A fitted model's guesses for possibly hypothetical materials:

formula; space group; case; method; remark; transition level above valence band (+1/0) [eV]
AlN; P63mc, no. 186; vacancy on the N sublattice; ML-PBE0; further charges may be stable; 4.57
HgAl4As4Se; R3m, no. 160; La substitutional on Hg; ML-DFT-HSE06; further charges may be stable; 1.81
Sb2O5; Pnma, no. 62; interstitial H; ML-r²SCAN+rVV10 with HSE06 band edges; further charges may be stable; 2.68
RbAg3S2; C2/m, no. 12; Sr substitutional on Rb; ML-DFT-HSE06; further charges may be stable; 1.11
CuGaSe2; I-42d, no. 122; Si substitutional on Ga; ML-r²SCAN with HSE06 band edges; further charges may be stable; 1.37
AgCuIn2S4; I-42m, no. 121; Tm substitutional on Ag; ML-DD-RSH-CAM; "further charges may be stable; 4f levels left out"; 1.44
Cd4Te3S; Pmm2; In on Cd's site; ML-DFT-HSE06; further charges may be stable; 1.34
marcasite-type OsTe2; -; F substitutional on Te; ML-r²SCAN with HSE06 band edges; further charges may be stable; 0.25
GeSi3O8; P3221, no. 154; Cl substitutional on O; ML-DFT-HSE06; further charges may be stable; 4.40
Ca2GeO4; Imma, no. 74; vacancy on the O sublattice; ML-r²SCAN with HSE06 band edges; further charges may be stable; 3.41
K2MgP4O12; Pmmn, no. 59; O self-interstitial; ML-r²SCAN with HSE06 band edges; further charges may be stable; 1.47
Li6Ho(GaO3)3; P21/c, no. 14; Zr substitutional on Ga; ML-DFT-HSE06; "further charges may be stable; 4f levels left out"; 4.74
RhSb2; P21/c, no. 14; Te substitutional on Sb; ML-DFT-HSE06; further charges may be stable; 0.20
C10H26IKN2O6; P-1, no. 2; vacancy on the O sublattice; ML-DFT-HSE06; further charges may be stable; 1.48
Y2Si2Te7; C2/m, no. 12; vacancy on the Si sublattice; ML-r²SCAN with HSE06 band edges; further charges may be stable; 0.41
Mg3CdGe6Pt2O16; C2/m; interstitial O; ML-DFT-HSE06; further charges may be stable; 0.34